Approximate values from a learned model for materials that may not exist

At the ML-DFT-r2SCAN level, FeSr5P (P4/mmm) shows an atomization energy per atom of 2.67 eV/atom.
At the ML-r2SCAN+rVV10 level, Ca4Sc4Bi4SeS (I4/mmm) shows an elastic constant C66 of 38.2 GPa.
According to ML-r2SCAN+rVV10 with HSE06 band edges, Sc on Rb's site in RbKSc2S4 (P-6m2) (remark: further charges may be stable) has a trap depth Ec − Et (+/0) of 0.34 eV.
At the ML-DFT-r2SCAN level, NaCeGe2Pd4W2 (Pm) shows a μ0M of 0.019 T.
At the ML-r2SCAN with HSE06 band edges level, a vanadium-on-iron antisite defect in HgFe6V4O20 (P-1) (defect formation energy minimized over growth conditions) (remark: further charges may be stable) shows a formation energy in the 0 charge state with the Fermi level at the valence band maximum of 0.99 eV.
At the ML-DFT-r2SCAN level, Sr2Zr2ZnRuO9 (R-3) shows a bandgap pressure coefficient αP of -4 meV/GPa.
According to ML-r2SCAN+rVV10 shifted to the HSE06 gap, C14H12F2N4Se2 (P-1) has a long-wavelength birefringence of 0.47.
At the ML-DFT-r2SCAN level, Rb2SrTi2O6 (I4/mmm) shows an estimated Eg (direct) of 2.44 eV.